Surrogate-model predictions

## θ-Al2O3, nearest-neighbour pair of the As_O substitutional defect and La occupying one Al site
surrogate HSE06 results
pair binding energy (As_O(+3) + La_Al(+1) → As_O–La_Al(+4)): 1.21 eV